ML-r2SCAN predicts that Au5Zn4Al in P4/mmm has a plasma frequency of 8.33 eV.
ML-r2SCAN+rVV10 gives ZrSe2 monolayer supported on ZrC(100) a unrelaxed work of separation of 0.80 J/m².
ML-HSE06 gives Ta2Co10Sn5Pt3 in Pm an estimated band gap of 0.00 eV.
ML-r2SCAN+rVV10 gives the (01-12) surface plane of ordered MgTe0.2Se0.8 in P3m1 a surface energy of 0.53 J/m².
ML-r2SCAN gives the (10-13) surface plane of CaCu5-type YbNi5 a work function of 3.98 eV.
ML-r2SCAN predicts that the Cr3Rh/ZrO2 interface, interfacial oxygen 4.5 nm⁻² (remark: a learned potential made the glass) has a unrelaxed work of separation of 2.93 J/m².
an ML model of the study of adsorption in HSE06 (starting from r2SCAN's structures) predicts that the (20-1) surface plane of Sr2HgO2Br2 in C2/m has an adsorption energy of CO by HSE06 of -0.16 eV.
ML-r2SCAN, quasi-harmonic to first order gives In2SiS in I-42d a mean linear thermal expansion at 300 K by r2SCAN of 6.5 10⁻⁶/K.
ML-r2SCAN+rVV10 predicts that ordered Cs0.5Rb0.5Li2As in Pmm2 has a mean electron mass of 0.257 electron masses.
ML-r2SCAN gives the (11-20) surface plane of MgHfSe3 in R-3 a surface energy of 0.52 J/m².
ML-r2SCAN predicts that the (10-11) surface plane of Ni3O in P6_322 has a surface energy of 1.51 J/m².
ML-r2SCAN+rVV10 gives Si0.77H0.23 glass (ρ = 2.066 g/cm³) (remark: a learned potential made the glass) a formation energy of 0.23 eV/atom.